Machine-learning estimates, not calculations

orthorhombic ScSi (010)/tetragonal Hf3Ge2 (110) junction by ML-estimated r²SCAN+rVV10 => interface separation energy 2.75 J m⁻²
tetragonal Y2BiO2 (103)/hexagonal LaCu2 (10-10) junction by ML-estimated r²SCAN+rVV10 => interface separation energy 1.7 J m⁻²
SiO2 (110) (I-42d)/orthorhombic Sr3SiO (010) junction by ML-estimated r²SCAN+rVV10 => interface separation energy 2.89 J m⁻²
cubic NdPt2 (110)/cubic Si (110) junction by ML-estimated r²SCAN+rVV10 (remark: this method failed a lab check: work of separation) => interface separation energy 3.35 J m⁻²
cubic ScRh3 (100)/tetragonal NbPd3 (001) junction by ML-estimated r²SCAN+rVV10 => interface separation energy 6.7 J m⁻²
Pnma MoGe2(001) on P6/mmm YbSi2(11-21) by ML-estimated r²SCAN+rVV10 => interface separation energy 2.91 J m⁻²
cubic Au (111)/cubic Th (100) junction by ML-estimated r²SCAN+rVV10 => interface separation energy 3.15 J m⁻²
orthorhombic PdSi (111)/tetragonal NbRu (110) junction by ML-estimated r²SCAN+rVV10 => interface separation energy 4.24 J m⁻²